Surrogate-model predictions

## tetragonal BAsO4(100)/trigonal Se(10-10) junction
estimated r2SCAN+rVV10 results
work of separation: 0.22 J/m²

## rhombohedral RbTmS2(10-11)/orthorhombic AlGaN2(010) [wurtzite (10-10)] junction
estimated r2SCAN+rVV10 results
work of separation: 0.84 J/m²